To the reader: each result here is what a machine-learned model estimates the named functional would give, not a calculation or measurement. Some random noise has been added.

The relaxed adhesion energy (work per area to split the interface, minimized over which surface keeps the impurity) that ML-predicted r2SCAN+rVV10 assigns to the K(110)/LaAlO3(11-20) (rhombohedral perovskite structure) boundary decorated with 9.9e14 N atoms per square centimetre (remark: this method failed a lab check: a work of adhesion's change between two substrates) is about 0.4 J/m2.
Based on ML-predicted r2SCAN, the separation energy per unit area (after relaxation, impurity kept on the side that minimizes the energy) for a film of CuAu(101) on TiSi2(010) (C49 structure) with 8.8 atoms of Ti per square nanometre at the interface (remark: not checked against measurements) is estimated at about 3.19 J/m².
Result for fluorite-type CaF2(111) covered first with H at 2/3 monolayer coverage and then with Pt(111) (remark: not checked against measurements), ML-predicted r2SCAN level, relaxed separation work (lower of the values for leaving the impurity on the film or on the substrate): 0.1 J/m².
For a layer of Ag(111) on a substrate of orthorhombic perovskite-type LaInO3(010) with N impurities at 7.9e14 cm⁻² sandwiched between them (remark: not checked against measurements), the work of separation (relaxed separated slabs minus the joined interface, per unit area, with the impurity on its preferred side) at the ML-predicted r2SCAN level of theory is 0.3 J/m².
ML-predicted r2SCAN+rVV10 predicts the relaxed adhesion energy (work per area to split the interface, minimized over which surface keeps the impurity) for the CuZn(110)/Zr-ended 211 MAX-type Zr2SnC(0001) boundary decorated with 5.1 atoms of C per square nanometre (remark: this method has passed no lab check, and failed one on pairs that react) to be 3.7 J/m².
Estimated work of separation for In(101) on CoSi2(110) (fluorite structure) with S at 9.0 atoms per nm² trapped beneath the film (remark: this method has passed no lab check, and failed one on pairs that react) (ML-predicted r2SCAN+rVV10): 1.0 J/m2.
For a system consisting of Sb(0001) on NiSi(111) (MnP structure) with 13.2 atoms/nm² of Cr where the two meet (remark: this method has passed no lab check, and failed one on pairs that react), the ML-predicted r2SCAN+rVV10 interfacial work of separation (both surfaces relaxed, impurity retained by the one that binds it more strongly) is 2.6 J/m2.
With ML-predicted r2SCAN, the work of separation (relaxed separated slabs minus the joined interface, per unit area, with the impurity on its preferred side) for W(110) bonded to baddeleyite-type HfO2(-111) with S at a dose of 9.2e14 cm^-2 in between (remark: not checked against measurements) is 0.1 J/m².
Estimated relaxed film-substrate work of separation for the Sb(0001)/Sc2O3(110) (bixbyite structure) stack with a sheet density of 7.3e14 H atoms per cm² between the layers (remark: this method failed a lab check: a work of adhesion's change between two substrates) (ML-predicted r2SCAN+rVV10): 0.5 J/m2.
